These calculated values have been blurred a little, so none is exact.

For the HfNCl/GaS vdW heterojunction (remark: this method failed a lab check: barrier for holes), we find the approximate r2SCAN+rVV10 with HSE06 band edges Ev(GaS) - Ev(HfNCl) to be 0.54 eV.
Applied to the WSe2/PbI2 vdW heterojunction (remark: this method failed a lab check: barrier for holes), approximate r2SCAN+rVV10 with HSE06 band edges gives the Ev(PbI2) - Ev(WSe2) as -1.97 eV.
For reference, the approximate r2SCAN+rVV10 with HSE06 band edges Ev(Mo0.75W0.25S2) - Ev(HgI2) for the HgI2/W0.25Mo0.75S2 vdW heterojunction (remark: this method failed a lab check: barrier for holes) is 0.10 eV.
For the Ev(Bi2Se3) - Ev(Cu2WS4) for the Cu2WS4/Bi2Se3 vdW heterojunction (remark: this method failed a lab check: barrier for holes), the approximate r2SCAN+rVV10 with HSE06 band edges value is about 0.00 eV.
Within approximate r2SCAN+rVV10 with HSE06 band edges, the Ev(MoTe2) - Ev(BiTeBr) for the BiTeBr/MoTe2 vdW heterojunction (remark: unreliable, as it has next to no gap; this method failed a lab check: barrier for holes) comes to 1.78 eV.
The approximate r2SCAN+rVV10 with HSE06 band edges functional places the Ev(BiOBr) - Ev(LaOBr) for the LaOBr/BiOBr vdW heterojunction (remark: this method failed a lab check: barrier for holes) at about 0.26 eV.
Entry for the In2Se3-oct/GeS vdW heterojunction (remark: unreliable, as it has next to no gap; this method failed a lab check: barrier for holes): approximate r2SCAN+rVV10 with HSE06 band edges Ev(GeS) - Ev(In2Se3-oct) = about 1.06 eV.
The approximate r2SCAN+rVV10 with HSE06 band edges number for the Ev(HgI2) - Ev(InSe) of the InSe/HgI2 vdW heterojunction (remark: this method failed a lab check: barrier for holes) is about -0.11 eV.
Entry for PbBi2Te4 on WS2 (remark: this method failed a lab check: barrier for holes): approximate r2SCAN+rVV10 with HSE06 band edges Ev(WS2) - Ev(PbBi2Te4) = -0.43 eV.
